# Predictions of a model fitted to DFT for known or invented materials (not calculations)

According to ML-DFT (r2SCAN), the (11-21) surface plane of TiCoSi (space group #189) has an E_vac − EF of 4.5 eV. According to ML-DFT (r2SCAN), the (01-18) surface plane of VFeO2 (space group #166) has an E_vac − EF of 3.3 eV. At the ML-DFT (r2SCAN) level, the (110) surface of La5CoAu2 (space group Pbam) shows an E_vac − EF of 2.8 eV. At the ML-DFT (r2SCAN) level, the (001) surface plane of La3Al2Ge2 (space group #71) shows an E_vac − EF of 2.2 eV. According to ML-DFT (r2SCAN), the (001) surface of ScGaMn2 (space group I4/mmm) has an E_vac − EF of 3.7 eV. According to ML-DFT (r2SCAN), the (112) surface plane of Zn3GeC (space group #63) has an E_vac − EF of 4.4 eV. At the ML-DFT (r2SCAN) level, the (21-30) surface plane of CaMg6Zn6 (space group #191) shows an E_vac − EF of 3.6 eV. According to ML-DFT (r2SCAN), the (001) surface plane of Mn2Mg3Sn (space group #12) has an E_vac − EF of 3.7 eV.